According to ML-HSE06, Li6MoN4 (space group P42/nmc) has a birefringence of 0.13.